# A fitted model's guesses

With ML-HSE06, we obtain for ZnInAl3As4S (No. 160) a ΔHf of -0.62 eV atom⁻¹.
With ML-r2SCAN+rVV10 with HSE06 band edges, we obtain for a Mn2Au(001)/CaWO4(001) stack (remark: this method failed a lab check) a Schottky barrier Φn of 0.79 eV.
With ML-r2SCAN+rVV10 with HSE06 band edges, we obtain for WS2 monolayer/Ag(111) (remark: this method failed a lab check) a Schottky barrier Φn of 0.42 eV.
With ML-r2SCAN+rVV10 with HSE06 band edges, we obtain for Sb on Sn's site in PbSnTe2 (R3m) (in the growth that favours it most) (remark: further charges may be stable) a formation energy (EF = Eg/2) of 0.30 eV.
With ML-r²SCAN, we obtain for Mg3Zr2Ga2Cu3Pd10 (R-3m) a predicted VBM–CBM gap of 0.00 eV.
With ML-r²SCAN, we obtain for MgZn4Ga10Cu4 (I41/acd) a plasma frequency ωp of 4.86 eV.
With ML-r²SCAN, we obtain for strontium gallate (No. 14) a low-frequency dielectric constant of 10.7.
With ML-r²SCAN, we obtain for non-crystalline Li2O-Y2O3-SrO (molar ratio 40.2:30.8:29.1) (remark: a learned potential made the glass) a low-frequency dielectric constant of 14.0.
With ML-HSE06, we obtain for the point defect S_F in C18H6F6N2O4 (No. 14) (remark: further charges may be stable) an acceptor ionization energy (0/-) of 1.86 eV.
Calculations on the (10-10) surface plane of Li2InRhO4 (No. 164) with ML-r²SCAN yield an E_vac − E_VBM of 4.20 eV.
With ML-HSE06 + spin-orbit coupling, we obtain for In0.375Al0.5625Ga0.0625P/Ga0.5625Al0.4375As, pseudomorphic on In0.3125Ga0.6875As(001) (remark: this method failed a lab check) a hole barrier from In0.375Al0.5625Ga0.0625P into Al0.4375Ga0.5625As of -0.48 eV.
Calculations on Nb vacancy in RbNb3O8 (Cmcm) with ML-r2SCAN with HSE06 band edges (remark: further charges may be stable) yield an acceptor ionization energy (0/-) of 1.66 eV.